Output of a DFT surrogate for materials that may not exist.

We ran ML-r2SCAN meta-GGA on AgAlSeO (#9) and found that its zero-point energy (ZPE) is 48.6 meV per atom.

When Mg2FePtS6 (#146) is calculated with ML-r2SCAN+U, the zero-point energy (ZPE) is 43.8 meV per atom.

When Zn2FeVO6 (#146) is calculated with ML-r2SCAN+U, the zero-point energy (ZPE) is 65.0 meV per atom.

When In3CuAs4S12 (#166) is calculated with ML-r2SCAN+rVV10, the zero-point energy (ZPE) is 34.3 meV per atom.